Predictions of a model fitted to DFT (not simulated directly).

ML-r2SCAN run on Na6Ca3ZnP2N8 (space group Pm) finished: optical dielectric constant calculated with r2SCAN = 4.31
ML-r2SCAN run on Cu₃NiPd (space group #2) finished: bulk resistivity at room temperature = 5.0 μΩ cm